## a-Ta0.8Mg0.2Se2.2 on ML MoSe2
ML-r2SCAN with hybrid band edges results
remark: a learned potential made the glass; this method failed a lab check
electron injection barrier: 0.75 eV

## As10BeNi2Pt24Si2 (R-3m), (10-14) surface plane
ML-BEEF-vdW, on RPBE's structures results
energy of adsorption Ead of hydrogen at the BEEF-vdW level: -0.32 eV

## a-Si0.6Hf0.4O2 on ML MoS2
ML-r2SCAN with hybrid band edges results
remark: a learned potential made the glass; this method failed a lab check
electron injection barrier: 2.66 eV

## AlO3P (R3)
ML-DFT-r2SCAN results
orientation-averaged linear expansion coefficient α(300 K): 5.5 ×10⁻⁶ K⁻¹

## Al2S4Sr (Fddd), aluminum-site cadmium, in the growth environment that most promotes this defect
ML-r2SCAN with HSE06 band edges results
remark: further charges may be stable
E_form (EF at midgap): 0.27 eV

## Ta5Si3/SiGe (001) interface
ML-r2SCAN with HSE06 band edges results
remark: this method failed a lab check
n-type Schottky barrier: 0.65 eV

## Pm-3n Mo3Ga(100) on Pnma BiF3(010)
ML-r2SCAN+rVV10 results
remark: this method failed a lab check
work per unit area to separate the interface into two free surfaces: 1.54 J/m^2

## monolayer ZrS3 on Ga(010)
ML-r2SCAN+rVV10 with HSE06 band edges results
remark: this method failed a lab check
n-type Schottky barrier: 0.12 eV

## Ga4Se7Sn (Pc), (010) surface plane
ML-DFT-r2SCAN results
specific surface energy: 0.33 J/m^2

## AgBi2CuO2Se2 (Imm2), (011) surface, from the bulk band edges
ML-DFT-HSE06 results
ionization energy: 4.87 eV

## GeSiTe3 (R3m), (0001) surface plane
ML-DFT-r2SCAN results
E_vac − EF: 4.86 eV

## C15H18BrNO4S (P21)
ML-r2SCAN+rVV10 results
ΔHf: -0.22 eV per atom

## a-Ti0.8Sr0.2O1.8 on GaN
ML-r2SCAN with hybrid band edges results
remark: a learned potential made the glass; this method failed a lab check
electron injection barrier: 0.96 eV

## film of TaN (10-10) [P-6m2] on AgAlSe2 (110)
ML-r2SCAN+rVV10 with HSE06 band edges results
remark: this method failed a lab check
n-type Schottky barrier: 1.26 eV

## NbO4Sb (Pnna)
ML-DFT-HSE06 results
predicted Eg: 3.73 eV

## AlScSn3 (Pbcm)
ML-DFT-r2SCAN results
ΔHf: -0.22 eV per atom

## CuZn(110) on C-ended WC(0001) (tungsten carbide structure)
ML-r2SCAN+rVV10 results
remark: this method failed a lab check
reversible work per unit area to separate the interface into two free surfaces: 4.28 J/m^2

## CdZnGe2P4 (I-4), Ir on Ge's site
ML-DFT-HSE06 results
remark: further charges may be stable
trap level Et − Ev (0/1-): 1.14 eV

## Ba2Ca3Ti5Ir10 (P-62m)
ML-DFT-r2SCAN results
plasma frequency ωp: 3.13 eV

## Ta3NbO4(AsO4)4 (P4), neutral O vacancy, O-rich
ML-DFT-HSE06 results
formation energy: 2.08 eV

## ordered InAs0.2P0.8 (Cmc21), antisite arsenic on the phosphorus sublattice
ML-r2SCAN with HSE06 band edges results
remark: further charges may be stable
trap level Et − Ev (1+/0): 0.01 eV

## P42/mnm TaO2(100) on P63/m Ti3Se4(10-10)
ML-r2SCAN+rVV10 results
remark: this method failed a lab check
work per unit area to separate the interface into two free surfaces: 1.52 J/m^2

## amorphous Zn–Hf–O–N (30.2 at.% Zn, 16.3 at.% Hf, 34.8 at.% O and 18.7 at.% N)
ML-r2SCAN+rVV10 results
remark: a learned potential made the glass
Young's modulus: 116 GPa

## Be3Ca4O12SSi3 (P-43n)
ML-DFT-HSE06 results
optical dielectric constant: 2.73

## Ca2F2H6N6O4 (P-1)
ML-r2SCAN+rVV10 results
valence-band hole effective mass: 10.7 m_0

## GdO4Zn2 (Pbam), paired Gd-on-Zn and Zn-on-Gd antisites, charge: 0
ML-DFT-r2SCAN results
close anti-site pair energy: 1.20 eV

## Ag3Al7 (C2/m), (11-1) surface plane
ML-DFT-r2SCAN results
E_vac − EF: 4.20 eV

## C2La3N12Ti11 (Imm2), (312) surface plane
ML-DFT-r2SCAN results
E_vac − EF: 2.57 eV

## amorphous Si47Te48Se5
ML-r2SCAN with HSE06's shift results
remark: a learned potential made the glass; this method failed a lab check
predicted Tauc gap energy ET: 1.24 eV

## Ir3Li (Pm-3m), (211) surface plane
ML-DFT-r2SCAN results
C adsorption energy (r2SCAN): 1.04 eV

## Rh (111) on Y2SiO5 (001)
ML-r2SCAN+rVV10 with HSE06 band edges results
n-type Schottky barrier: 3.71 eV

## AgCaScTe3 (R3m), (11-20) surface plane
ML-DFT-r2SCAN results
ionization energy: 4.97 eV